Machine-learning estimates, not calculations

ML-r²SCAN+rVV10 run on Pnma LaRhO3(110) on Ibam SiS2(100) finished: work per unit area to separate the interface into two free surfaces = 0.7 J m⁻²
ML-r²SCAN+rVV10 run on CuSe2(101) (Pnnm)/RuO2(110) (P42/mnm) finished: work per unit area to separate the interface into two free surfaces = 1 J m⁻²
ML-r²SCAN+rVV10 run on TbAs(100) (Fm-3m)/NdSb(100) (Fm-3m) finished: work per unit area to separate the interface into two free surfaces = 1 J m⁻²
ML-r²SCAN+rVV10 run on Pb3O4(100) (Pbam)/CdSe(110) (F-43m) finished: work per unit area to separate the interface into two free surfaces = 0.4 J m⁻²
ML-r²SCAN+rVV10 run on PtAs2(110) (Pa-3)/NaInSe2(10-14) (R-3m) finished: work per unit area to separate the interface into two free surfaces = 0.6 J m⁻²
ML-r²SCAN+rVV10 run on SrF2(111) (Fm-3m)/KAlF4(001) (P4/mbm) finished: work per unit area to separate the interface into two free surfaces = 0.2 J m⁻²
ML-r²SCAN+rVV10 run on P63/mmc Sr(10-10) on Pm-3m VRh3(100) finished: work per unit area to separate the interface into two free surfaces = 2.5 J m⁻²
ML-r²SCAN+rVV10 run on YGe3(010) (Cmcm)/CuSe2(101) (Pnnm) finished: work per unit area to separate the interface into two free surfaces = 2.6 J m⁻²
ML-r²SCAN+rVV10 run on NbAu2(10-11) (P6/mmm)/CaZn2As2(0001) (P-3m1) (remark: this method failed a lab check: work of separation) finished: work per unit area to separate the interface into two free surfaces = 1.7 J m⁻²
ML-r²SCAN+rVV10 run on Ga2AsP(001) (P-4m2) [zincblende (100)]/PbI2(0001) (P63mc) finished: work per unit area to separate the interface into two free surfaces = 0.2 J m⁻²
ML-r²SCAN+rVV10 run on Cu2GeTe3(010) (Imm2)/TiNiSn(110) (F-43m) (remark: this method failed a lab check: work of separation) finished: work per unit area to separate the interface into two free surfaces = 2.3 J m⁻²
ML-r²SCAN+rVV10 run on Co2Si(100) (Pnma)/NbSe3(001) (P21/m) finished: work per unit area to separate the interface into two free surfaces = 2.5 J m⁻²